# Surrogate-model predictions for real and hypothetical materials (not first-principles results)

ML-r2SCAN+rVV10 with HSE06 band edges gives Al(001) in contact with NaTaO3(120) (orthorhombic perovskite structure) a ΦBn of -0.17 eV.

ML-r²SCAN gives a (1 0 2)-oriented surface of CoZnPt2 (P4/mmm, #123) an E_vac − EF of 4.96 eV.

ML-r²SCAN gives Ce3SnO8 (P-1, #2) a r2SCAN electronic dielectric constant of 5.88.

ML-r²SCAN gives amorphous SiN0.064 (2.264 g/cc) (remark: a learned potential made the glass) a total dielectric constant (electronic + ionic) of 16.3.

ML-r2SCAN+rVV10 predicts that BL LuOI (remark: this method failed a lab check) has a work of separation of 0.265 J/m^2.

ML-r²SCAN predicts that CuNbO3Cl (Pnma) (remark: without LO-TO splitting) has a top zone-centre optical mode of 903 cm-1.

ML-r²SCAN gives a (1 0 0)-oriented surface of V6CrFe (Cmmm, #65) an E_vac − EF of 4.70 eV.

ML-r²SCAN predicts that Al2V12Zn2Ag4Pd3 (Pmmm, #47) has an incompressibility of 127 GPa.

ML-HSE predicts that Te on the Ga site in La3LuGa4Te12 (Cmc2_1, #36) (remark: further charges may be stable) has an E(+1/0) - E_VBM of 0.49 eV.

ML-r2SCAN+rVV10 gives Sr2NI(11-20)/hexagonal CdS(10-10) (remark: this method failed a lab check) a work of separation of 0.84 J/m^2.

ML-r2SCAN+U predicts that Pb5Hf4ZrO15 (R-3) has an electron effective mass of 0.51 mₑ.

ML-r2SCAN+rVV10 gives C18H15NO5 (Cc, #9) an electron effective mass of 9.3 mₑ.

ML-r²SCAN predicts that RaAlSiAs9 (Imm2) has a formation enthalpy of -0.35 eV atom⁻¹.

ML-r2SCAN+rVV10 gives amorphous In59Si22C19 oxide (remark: a learned potential made the glass) a ρ of 5.23 g/cm^3.

ML-r2SCAN+U predicts that RaSrMn3Fe3O8 (P21) has a G-modulus of 36.3 GPa.

ML-r2SCAN+rVV10 predicts that amorphous Al28.6B5.4P2.3Hf2.3O61.4 (remark: a learned potential made the glass) has a Young's modulus of elasticity of 135 GPa.

ML-r²SCAN predicts that NaY2RuO6 (P2_1, #4) (calculated at 300 K) has an isotopically pure lattice thermal conductivity of 3.11 W m-1 K-1.

ML-r²SCAN predicts that Ba5Pt19P12 (P-62m, #189) has a plasma energy of 2.41 eV.

ML-r²SCAN gives W24V7Ga (Im-3m, #229) an incompressibility of 290 GPa.

ML-r2SCAN+rVV10 gives amorphous germanium-selenium-sulfur (36 at.% Ge, 7 at.% Se and 57 at.% S) (remark: a learned potential made the glass) a ρ of 3.01 g/cm^3.

ML-r2SCAN with HSE06 band edges predicts that a film of TiAl2 on GaAs(110) (remark: this method failed a lab check) has a ΦBn of 0.40 eV.

ML-r²SCAN predicts that a (1 1 0)-oriented surface of PtAlSn (F-43m, #216) has a surface energy σ of 1.18 J/m^2.

ML-r²SCAN gives AgSCN (Pnnm, #58) a G-modulus of 6.5 GPa.

ML-HSE06 with spin–orbit coupling gives the AlGaSb (Al fraction 0.4375)–InAlAs (In fraction 0.75) heterointerface on InP(001) (remark: this method failed a lab check) a valence band lineup (Al0.4375Ga0.5625Sb measured from In0.75Al0.25As) of 0.77 eV.

ML-r²SCAN predicts that NdMgInGeTe2 (R-3m, #166) has an incompressibility of 26.3 GPa.

ML-r2SCAN+rVV10 gives a (3 0 -1)-oriented surface of Zn2BaS3 (Cc, #9) a surface energy σ of 0.62 J/m^2.

an ML model of a dielectric-dependent hybrid with spin–orbit coupling gives the Sr0.5Ca0.5SnO3–AgSbO3 heterointerface on Ba0.5Sr0.5Sn0.25Ge0.75O3(001) (remark: this method failed a lab check) a valence band lineup (Sr0.5Ca0.5SnO3 measured from AgSbO3) of -1.28 eV.

ML-r²SCAN predicts that Li2MgGeO4 (Pmn21) has an effective hole mass of 4.8 mₑ.

ML-r²SCAN gives ScAc3N4 (Cm, #8) a low-frequency dielectric constant of 24.7.

ML-r2SCAN+rVV10 predicts that Fm-3m NdTe(100) on Fm-3m HoS(100) (remark: this method failed a lab check) has a work of separation of 0.87 J/m^2.

ML-r2SCAN+rVV10 gives PtSb(10-11)/TiAlN2(110) [rock salt (100)] (remark: this method failed a lab check) a work of separation of 1.89 J/m^2.

ML-r²SCAN predicts that Mn2Ag3Sn5Rh10 (P-6, #174) has an incompressibility of 168 GPa.